Estimates, from a fitted model

For each compound: ML-estimated heat conductivity [W m⁻¹ K⁻¹]; ML-estimated heat of formation [eV per atom]; ML-estimated volume per atom [Å³ per atom]
AgSbAs2 = 1.4 0.04 24.6
La0.9Gd0.1LuO3 = 2.2 -3.86 14.70
Ni2Fe2Dy5 = 1.3 -0.23 21.3
Ni0.9Sb0.1 (Fm-3m) = 35 -0.10 11.68
Ni0.9Mg0.1F2 (Fm-3m) = 6.4 -2.40 11.02
Li0.03N1.97O3 = 2.3 -0.07 13.75
Ni0.999La0.001H2.001 = 38 0.00 5.89
Al2KF7 = 4.7 -3.77 12.21
SnMg2Se4 = 1.3 -1.01 25.0
Ba0.5La0.001F2.5 = 1.1 -2.08 15.80
Al0.453Ba0.0219SZn0.3431 = 2.4 -1.28 20.6
CdTb3Se7 = 1.0 -1.59 24.7
HgK7C3N7 = 1.7 -0.37 19.37
AlAs0.03Sb0.97 = 28 -0.26 28.8
Ag5KTe3 = 0.21 -0.33 26.1
Co2Lu7Te2 = 1.3 -0.71 24.2
Si3N3.71O0.055Se0.165 = 30 -1.27 11.53
K4SiSe4 = 0.8 -1.29 31.9
AgGaGe3O8 (P-1) = 2.5 -1.77 13.30
Ca1.004Mg0.1964Cu0.7856Fe0.011Mn0.003C2O6 (R-3) = 4.2 -2.00 10.81
SrK2O2 = 3.0 -2.02 19.94
Bi0.1Lu0.9H3O3 = 1.9 -1.95 8.77
Ni3As2 (P4_2/nmc) = 15 -0.31 13.16
ZrO0.8Te1.2 = 3.9 -2.07 22.3
CaNdPO = 3.0 -2.54 20.5
Yb0.02Mg0.94Co0.06SiN2O0.03 = 15 -1.40 10.83
Bi3Li3As2S9 = 0.71 -0.60 22.3
Tl4Na9Sb9Te5S15 = 0.49 -0.60 27.0
SrHg4S5 (I-4) = 0.55 -0.66 24.7
Ga2H6C3Br4 = 1.6 -0.28 18.07
BaClPbErSe3 = 0.72 -1.79 28.8
NdNi2P2 = 21 -1.04 14.61